Within ML-r2SCAN meta-GGA, tetragonal YbRhIn5 (space group P4/mmm) is found to have an absorptive part of the interband relative permittivity at 1.5 eV of 32.0.
cubic YPr13 (space group Fm-3c) was studied in ML-r2SCAN meta-GGA, where its 450 nm reflectance equals 63.3 %.
orthorhombic Sr2MgBi3 (space group Pmm2) was studied in ML-r2SCAN+rVV10, where its absorptive part of the interband relative permittivity at 3 eV equals 13.1.
Within ML-r2SCAN meta-GGA, triclinic Li8Fe2CoNiO8 (space group P1) is found to have a predicted minimum direct band gap of 0.63 eV.